# Predictions of a model fitted to DFT for known or invented materials

Calculations on intermetallic TmMgInGa (#47) with ML-DFT-r2SCAN yield a resistivity times mean free path along worst axis of 16.9 ×10⁻¹⁶ Ω m².

Calculations on ZnSbIrO₆ (#163) with ML-r²SCAN+U yield a Debye temperature of the mean phonon frequency of 711 K.

With ML-DFT-r2SCAN, we obtain for intermetallic MgRhSn₄ (#140) a permittivity at 633 nm (ε1) of -2.8.

Calculations on PbZnO₂ (lead zinc oxide) (#164) with ML-DFT-r2SCAN yield a hole mass (along c) of 1.68 m_e.

Calculations on AuZn2GaSe4 (I-4) with ML-r²SCAN+rVV10 yield a predicted least direct gap of 0.53 eV.

With ML-DFT-r2SCAN, we obtain for Dy₆Mg₃P₂O₂₀ (#14) a refractive index of 1.87.

Calculations on intermetallic Ni₃Mg₂ (#166) with ML-DFT-r2SCAN yield a size of the spin polarisation at Fermi level of 27.2 %.

With ML-r²SCAN+rVV10 and r²SCAN, we obtain for InBr₂ (indium(II) bromide) (#205) a strongest infrared line's intensity of 130 km/mol.

With ML-DFT-r2SCAN, we obtain for intermetallic TiMo₂In₆ (#21) an interband ε2 (2 eV) of 21.1.

Calculations on Ni(OH)₂ (nickelous hydroxide) (#164) with ML-r²SCAN+U+rVV10 yield a largest atomic moment of 1.69 μB.

Calculations on RbAlP₂Se₇ (#5) with ML-r²SCAN + spin-orbit coupling yield a r2SCAN gap with the coupling of 1.76 eV.

Calculations on a ScNiSb(100) [F4̄3m]/K₂PtS₂(011) [Immm] stack with ML-r²SCAN+rVV10 yield an interface dipole of 2.16 eV.

Calculations on a Si dopant on an Al site (Si(Al)) in GaAlAs₂ (gallium aluminum arsenide) (#115) with ML-DFT-HSE06 (remark: further charges may be stable) yield a transition level below conduction band (+1/0) of 0.01 eV.

Calculations on BaSr₃Mg₂S₆ (barium strontium magnesium sulfide) (#147) (at 300 K) with ML-DFT-r2SCAN yield a tunnelling percent of conductivity of 7.9.

With ML-DFT-r2SCAN, we obtain for intermetallic ZrCu₅Al₇ (#44) a mean sound speed of 4.41 km/s.

With ML-DFT-r2SCAN, we obtain for Ti2Se (C2/m) an absorption of a small sphere in water (400 to 700 nm) of 15.1 μm²/μm³.

With ML-r²SCAN+rVV10, we obtain for KRbCa₂Tl₂Cl₁₂ (#8) (at 300 K) a median speed (heat carriers) of 1.40 km/s.

With ML-r²SCAN+rVV10, we obtain for a Ti₂AlC(0001) [P6₃/mmc]/GdAlO₃(001) [Pnma] stack a shortest distance across of 2.03 Å.

Calculations on YCoB2O6 (R3) with ML-r²SCAN+U shifted to the HSE06 gap yield a predicted onset above band gap of 0.092 eV.

With ML-r²SCAN+rVV10, we obtain for CsAgZrTe₂Se (#63) a width of hyperbolic range of 0.000 eV.

Calculations on Fe2NiIn4 (I4/mmm) with ML-DFT-r2SCAN yield a transverse sound speed of 2.36 km/s.

With ML-DFT-r2SCAN, we obtain for Zr3PdPt2Sb3 (P-62m) a states at Fermi level of 0.502 per eV per atom.

Calculations on Sr₃Fe₄P₈Se₆O₃₅ (#14) with ML-r²SCAN+U yield a largest atomic moment of 3.87 μB.

With ML-DFT-r2SCAN, we obtain for intermetallic MgRhNi₄ (#140) a Debye temperature of 437 K.